CaHfSb in P4/nmm
functional: ML-r²SCAN+rVV10, quasi-harmonic to first order
average linear CTE at 300 K (r2SCAN): 10.5 ×10⁻⁶ K⁻¹

VNbBa2O6 in I4/mmm
functional: ML-HSE06 hybrid DFT
predicted band gap: 2.08 eV

KRb2F3 in Immm
functional: ML-r2SCAN meta-GGA
electron band mass: 0.50 m0

GdHClF in I4122
functional: ML-r²SCAN+rVV10
mh: 2.29 m0

MgY2Ge2 in C2/m
functional: ML-r2SCAN meta-GGA
Drude plasma frequency: 2.04 eV

CaFe2P4O14 in P-1
functional: ML-HSE06 hybrid DFT
high-frequency dielectric constant ε∞: 3.03

amorphous Al89La11 oxynitride with 35% N
functional: ML-r²SCAN+rVV10
remark: a learned potential made the glass
tensile modulus: 161 GPa

Pt3Rh4 in C2/c
functional: ML-r2SCAN meta-GGA
shear modulus of elasticity: 116 GPa

SrSc3NiAs5 in Pmc21
functional: ML-r2SCAN meta-GGA
bulk elastic modulus: 76 GPa

ScMg2KO4 in P2/m
functional: ML-r²SCAN+rVV10
electron band mass: 1.03 m0

Sr8Ca16P3N6 in I-4m2
functional: ML-r²SCAN+rVV10
ΔEf: -0.77 eV per atom

ScAg4 deposited on Si (111), with segregated C
functional: ML-r²SCAN with HSE06 band edges
remark: this method failed a lab check
n-type barrier height: 0.34 eV

zirconium in Im-3m, Mn in dilute solid solution
functional: ML-r2SCAN meta-GGA
heat of solution with respect to the pure elemental solute: 0.24 eV

amorphous Ge–Sb–Se–S (27 at.% Ge, 5 at.% Sb, 25 at.% Se and 43 at.% S)
functional: ML-r²SCAN+D3
remark: a learned potential made the glass
energy of formation (E_form): -0.22 eV per atom

amorphous Ge–Si–Sb–Te–S (8 at.% Ge, 14 at.% Si, 9 at.% Sb, 21 at.% Te and 48 at.% S)
functional: ML-HSE06 hybrid DFT
remark: a learned potential made the glass
predicted band gap Eg excluding band-tail states: 2.22 eV

IrZn in Cm, (42-1) surface
functional: ML-r2SCAN meta-GGA
H adsorption energy (r2SCAN): -0.81 eV

Bi2BP3O12(0001) surface in P63/m
functional: ML-r2SCAN meta-GGA
E_vac − E_VBM: 5.62 eV

Al2Ca3As4 in C2/c, O_As center, in the growth that favours it most
functional: ML-r²SCAN with HSE06 band edges
remark: further charges may be stable
formation energy (EF = Eg/2): 1.63 eV

LuBaLiS3 in Cmcm
functional: ML-r2SCAN meta-GGA
electronic contribution to the dielectric constant from r2SCAN: 5.05

Co2ZrHfSb2 in P-4m2
functional: ML-r2SCAN meta-GGA
lattice contribution to the thermal conductivity at 300 K (directional average, single isotope per element, r2SCAN + BTE): 17.2 W/mK

CaSrPO4F in C2/c, O_F center
functional: ML-r²SCAN with HSE06 band edges
remark: further charges may be stable
trap level Et − Ev (0/-1): 2.58 eV

amorphous Si48B37Al10Sr5 oxide
functional: ML-r²SCAN+rVV10
remark: a learned potential made the glass
density ρ: 2.26 g/cm3

cubic NaBr (100) on orthorhombic BaTiO3 (010), lattice match 2
functional: ML-r²SCAN+rVV10 with HSE06 band edges
band offset VBM(NaBr) − VBM(BaTiO3): 0.14 eV

Sn4Se3S2O3 in Pm
functional: ML-r2SCAN meta-GGA
predicted band gap: 0.79 eV